{"formula": "Bi6Co2Ge9S21", "sg": "R-3c", "case": "at 300 K", "xc": "ML-r2SCAN", "percentage of the inverse lifetime of heat-carrying phonons due to four-phonon collisions": 10.3}
{"formula": "InKO8Se2", "sg": "R-3", "case": "at 300 K", "xc": "ML-r2SCAN", "percentage of the inverse lifetime of heat-carrying phonons due to four-phonon collisions": 24.9}